Take the ML-estimated fundamental gap of erbium indium aluminum sulfide (ErIn2.88Al0.12S6) to be 1.89 eV.

Importantly, the ML-estimated band gap energy of Hg11 S15 Si2 is 2.14 eV.